Values estimated by a neural network (not simulated directly)

crystal  space group  case  functional  remark  result
V18Te2As3Ru15Rh7Au  P-4m2  -  ML-r²SCAN  -  electronic DOS at the Fermi energy 0.582 per eV per atom
Zn4Te3Se  P-4m2  Li_Zn defect  ML-HSE  further charges may be stable  trap depth E_c − E_t (0/-) 2.04 eV